Neural-network predictions for real and hypothetical materials

crystal, symmetry, system, method, remark, result
In0.8125Ga0.1875As/In0.9375Al0.0625As0.125P0.875 interface on a (001) In0.125Al0.875Sb substrate, -, -, ML-HSE06+SOC, this method failed a lab check, hole barrier from the first layer into the second 0.23 eV
cubic LiSr2OsO6(110) slab, "Fm-3m, No. 225", -, ML-r2SCAN meta-GGA, -, work function 4.71 eV
Cmcm CaAg(010) on Fm-3m MgO(100), -, -, ML-r2SCAN+rVV10 with HSE06 band edges, this method failed a lab check, electron barrier 1.92 eV
cubic MgZrRhTl(211) slab, "F-43m, No. 216", -, ML-r2SCAN+rVV10, -, ionization energy 3.89 eV
TiFe4Co, P3m1, -, ML-r2SCAN meta-GGA, -, bulk modulus 164 GPa
CuGa2, P4/mmm, (110) surface, ML-RPBE, -, adsorption energy of C by RPBE 3.66 eV
monoclinic Rb2SiBr6, "P21/c, No. 14", -, ML-r2SCAN meta-GGA, -, predicted band gap 2.89 eV
Hf3Ge2 on GaN(000-1), -, -, ML-r2SCAN with HSE06 band edges, this method failed a lab check, electron barrier 0.93 eV
rhombohedral Ba3GeSiS3(21-31) slab, "R3m, No. 160", -, ML-r2SCAN meta-GGA, -, surface energy 0.50 J/m2
chalcopyrite MgSiSb2, -, at T = 300 K, ML-r2SCAN+rVV10, -, isotopically pure lattice thermal conductivity 11.5 W/(m K)
amorphous SiO2/HfO2 stack with an oxide layer whose cations are 75% rubidium and 25% aluminum, -, -, ML-r2SCAN meta-GGA, a learned potential made the glass; this method failed a lab check; the HfO2 is largely crystalline, threshold shift -1.631 V
PtCoO2(01−12) covered by Li(110), -, -, ML-r2SCAN+rVV10, this method failed a lab check, work of separation 2.94 J/m²
Sr3VO5, P4212, -, ML-r2SCAN meta-GGA, -, static permittivity 17.4
amorphous Si62Y25Al13 oxynitride with 18% N, -, -, ML-r2SCAN+rVV10, a learned potential made the glass, density 3.36 g/cm³
tetragonal ordered ZnTe0.25Se0.75(111) slab, "I-42m, No. 121", from the bulk band edges, ML-HSE06 hybrid DFT, -, ionization energy 6.06 eV
orthorhombic La3SbO7, "Cmcm, No. 63", -, ML-r2SCAN meta-GGA, -, mean electron mass 0.68 m_e
orthorhombic Rh2Au2H(221) slab, "Cmce, No. 64", -, ML-DFT (PBEsol), -, surface energy 1.42 J/m2
Mo3HSF23, Imm2, "(101) surface, from the bulk band edges", ML-HSE06 hybrid DFT, -, ionization energy 11.02 eV
orthorhombic NaThSn2SbS3, "Pmm2, No. 25", -, ML-r2SCAN+rVV10, -, energy of formation -1.13 eV/atom
SrSnO3/Ba0.5Sr0.5TiO3 on Ba0.5Sr0.5Sn0.5Ge0.5O3(001), -, -, an ML model of a dielectric-dependent hybrid+SOC, this method failed a lab check, hole barrier from the first layer into the second -0.99 eV
orthorhombic Ni2SnO4(110) slab, "Cmce, No. 64", from the bulk band edges, ML-r2SCAN meta-GGA, -, ionization energy 5.84 eV
Mg2NbGa3Sb9, C2, -, ML-HSE06 with spin-orbit coupling, -, predicted band gap 0.29 eV
tetragonal Mn5Yb3In2, "P4/mbm, No. 127", -, ML-r2SCAN meta-GGA, -, bulk modulus 52 GPa
tetragonal silver orthosilicate, "P42/n, No. 86", H_i, ML-r2SCAN with HSE06 band edges, further charges may be stable, transition level above valence band (+1/0) 1.67 eV